Machine-learning estimates, not calculations

According to ML-HSE06, substitutional Cu on the Sc site immediately neighbouring Be substituting for Sc in cubic Sc2O3 has a binding energy (positive if they attract) (Be_Sc(0) + Cu_Sc(0) → Be_Sc–Cu_Sc(0)) of 1.13 eV.
According to ML-predicted HSE06, interstitial N beside Sc in place of one Si atom in 4H-SiC (remark: shallow levels aren't counted) has a ε(-1/-2) − E_V of 2.47 eV.
According to estimated HSE06, the first-neighbour pair formed by the Au-on-Ge substitution and the O interstitial in zinc-blende SiGe (an ordered alloy) has a fixed-charge binding energy for Au_Ge(+1) + O_i(0) → Au_Ge–O_i(+1) of 0.57 eV.
According to ML-predicted HSE06, As occupying one Zr site in the first coordination shell of Si occupying one Zr site in HfZrO4 (Pc) (an ordered alloy) (remark: shallow levels aren't counted) has a transition level below conduction band (-1/-3) of 0.87 eV.
At the estimated HSE06 level, the In_Sn-Na_i pair in rutile SnO2 (P42/mnm) (remark: shallow levels aren't counted) shows a ε(+1/0) above the valence band maximum of 0.18 eV.
According to estimated HSE06, substitutional Cu on the La site in the first coordination shell of a single Ti atom replacing La in hexagonal La2O3 (remark: shallow levels aren't counted) has a thermodynamic -3/-5 level above the valence band of 5.29 eV.
At the surrogate HSE06 level, a F_P substitution next to interstitial Cr in zinc-blende InP (F-43m) shows a binding energy (positive if they attract) (F_P(0) + Cr_i(+1) → F_P–Cr_i(+1)) of 0.85 eV.
According to ML-estimated HSE06, the K_Ti-Cu_i pair in anatase TiO2 (I41/amd) has a binding energy (positive if they attract) (K_Ti(-3) + Cu_i(+2) → K_Ti–Cu_i(-1)) of 0.79 eV.
At the surrogate HSE06 level, Ga substituting for Si paired with Se substituting for Si at nearest-neighbour distance in Si-I shows an equilibrium binding energy at the valence band's top of 1.41 eV.
At the ML-estimated HSE06 level, Al substituting for Si immediately neighbouring the Cd_Si substitutional defect in alpha-quartz SiO2 (P3221) shows a binding energy (positive if they attract) (Al_Si(-1) + Cd_Si(-1) → Al_Si–Cd_Si(-2)) of -0.36 eV.
At the estimated r2SCAN level, diffusing Mo interstitials in charge state +1 in GaSb (zinc-blende) shows a diffusion barrier of 1.05 eV.
At the ML-HSE06 level, an extra H atom between lattice sites next to one C atom in an interstitial position in monoclinic ZrO2 (P21/c) shows a binding energy with the Fermi level at the host's own trapped hole's level of -0.32 eV.
At the ML-HSE06 level, yttrium on the zirconium site beside an aluminum atom occupying a silicon site in ZrSiO4 (I41/amd) shows a reaction energy gain for Al_Si(0) + Y_Zr(0) → Al_Si–Y_Zr(0) of 0.37 eV.
At the ML-predicted HSE06 level, Sn on the Al sublattice immediately neighbouring Ga substituting for N in wurtzite AlN shows a pair binding energy at total charge -1 of 2.23 eV.
At the ML-estimated r2SCAN level, the Ru interstitial in charge state +1 in GaN (wurtzite) shows an energy barrier for diffusion (excluding formation) of 1.24 eV.
According to ML-estimated HSE06, substitutional F on the Te site directly beside the I_Te substitutional defect in zinc-blende CdTe (F-43m) (remark: shallow levels aren't counted) has a +2/0 charge-state transition energy above the VBM of 1.14 eV.
At the surrogate HSE06 level, Mg on Be's site next to interstitial Ni in wurtzite BeO (P63mc) shows a defect-pair binding energy for Mg_Be(0) + Ni_i(0) → Mg_Be–Ni_i(0) of 0.46 eV.
At the ML-HSE06 level, Ti on the Zn site beside a Se_S substitution in zinc-blende ZnS (F-43m) (remark: shallow levels aren't counted) shows a +1/0 level, VBM-referenced of 2.03 eV.
According to ML-HSE06, the first-neighbour pair formed by substitutional B on the Si site and C occupying one Hf site in HfSiO4 (I41/amd) has a binding energy (positive if they attract) (between neutral defects) of 1.07 eV.
According to surrogate HSE06, the O vacancy beside a Sc_Al substitution in theta-Al2O3 (C2/m) has an energy gain upon Sc_Al(0) + v_O(+2) → Sc_Al–v_O(+2) of 0.2 eV.
At the surrogate HSE06 level, a complex of silver replacing a zinc atom and a fluorine interstitial in wurtzite ZnO shows a binding energy (positive if they attract) (between neutral defects) of 0.75 eV.
According to estimated HSE06, substitutional Al on the In sublattice paired with Al on the In site in CuAu-type InGaAs2 (an ordered alloy) has a neutral complex dissociation energy of -0.11 eV.
According to surrogate HSE06, Fe on Ga's site next to Na on Ga's site in β-Ga2O3 (remark: shallow levels aren't counted) has a transition level above valence band (+2/+1) of 0.25 eV.
According to ML-HSE06, the Ti_Al-Ti_Al pair in zinc-blende AlAs has a charge-neutral pair binding energy of 0.22 eV.
According to ML-HSE06, a Be_W substitution next to a vacant W site in 2H-WS2 has a complex binding energy, Be_W(-2) + v_W(-1) → Be_W–v_W(-3) of 0.3 eV.
According to estimated HSE06, a nearest-neighbor pair of a H interstitial and a P_Hf substitution in monoclinic HfO2 (remark: shallow levels aren't counted) has an energy of the 0/-2 transition above the valence band top of 4.5 eV.
At the ML-HSE06 level, the Al_Ga-S_As complex in zinc-blende GaAs (F-43m) shows a fixed-charge binding energy (q = +1) of 0.07 eV.
At the surrogate HSE06 level, a complex of a Cd_Sn substitution and Y at a Sn site in α-SnO (P4/nmm) shows a binding energy (positive if they attract) (Fermi level at the valence band's top) of 0.09 eV.
According to ML-HSE06, B in place of one Si atom paired with a P atom occupying an O site in sinoite (Si2N2O) has an energy released by the reaction B_Si(0) + P_O(+1) → B_Si–P_O(+1) of 2.77 eV.
According to ML-r2SCAN, N(i) in charge state -3 in zinc-blende BAs has a migration enthalpy of 1.8 eV.
At the surrogate HSE06 level, the S_O-V_Mg pair in MgO (Fm-3m) (remark: shallow levels aren't counted) shows a (+2/+1) level measured from the valence band maximum of 1.42 eV.
According to ML-predicted r2SCAN, Si in interstitial configuration, q = +4 in cuprite Cu2O has a migration energy of 0.97 eV.